Estimates from a network trained on simulations for real and hypothetical materials (not simulated directly).

When amorphous Se0.66As0.27Ag0.07 is calculated with ML-r2SCAN+rVV10 (remark: a learned potential made the glass), the average atomic coordination is 2.6.

We ran ML-r2SCAN+rVV10 on amorphous Ge0.44Si0.23Se0.2Te0.13 (remark: a learned potential made the glass) and found that its average atomic coordination is 3.3.

When amorphous Zr-Pt (30 at.% Pt, balance Zr, mass density 2.327 g cm⁻³) is calculated with ML-r2SCAN+rVV10 (remark: a learned potential made the glass; the potential biases the coordination), the average atomic coordination is 9.5.

We ran ML-r2SCAN on amorphous Fe0.55Zr0.21Ni0.19Al0.05 (remark: a learned potential made the glass) and found that its average atomic coordination is 12.4.

We ran ML-r2SCAN on amorphous Ga0.46Ni0.4B0.11Nb0.03 (remark: a learned potential made the glass) and found that its average atomic coordination is 10.7.

We ran ML-r2SCAN+rVV10 on amorphous Se0.66Sn0.2Zn0.14 (remark: a learned potential made the glass) and found that its average atomic coordination is 3.1.

We ran ML-r2SCAN on amorphous Ti0.67Mg0.33 (remark: a learned potential made the glass) and found that its average atomic coordination is 12.3.

We ran ML-r2SCAN+rVV10 on amorphous Ge13Te60Ga27 (remark: a learned potential made the glass) and found that its average atomic coordination is 3.1.

When amorphous C92Ta8 at 3.203 g/cm³ is calculated with ML-r2SCAN+rVV10 (remark: a learned potential made the glass; the potential biases the coordination), the average atomic coordination is 4.0.

When amorphous Ni0.58Y0.36Ta0.06 is calculated with ML-r2SCAN (remark: a learned potential made the glass), the average atomic coordination is 11.5.

When amorphous B81H16Si3 at 1.876 g/cm³ is calculated with ML-r2SCAN+rVV10 (remark: a learned potential made the glass; the potential biases the coordination), the average atomic coordination is 5.9.

When amorphous Te0.37S0.35Si0.28 is calculated with ML-r2SCAN+rVV10 (remark: a learned potential made the glass), the average atomic coordination is 2.6.

When amorphous Se0.44Te0.34As0.14Ge0.08 is calculated with ML-r2SCAN+rVV10 (remark: a learned potential made the glass), the average atomic coordination is 2.4.

When amorphous C0.91Mo0.06Si0.03 (mass density 3.523 g cm⁻³) is calculated with ML-r2SCAN+rVV10 (remark: a learned potential made the glass; the potential biases the coordination), the average atomic coordination is 4.1.

When amorphous Co0.59N0.28Hf0.13 is calculated with ML-r2SCAN (remark: a learned potential made the glass), the average atomic coordination is 9.9.

When amorphous Ge0.44As0.26Te0.22Se0.08 is calculated with ML-r2SCAN+rVV10 (remark: a learned potential made the glass), the average atomic coordination is 3.2.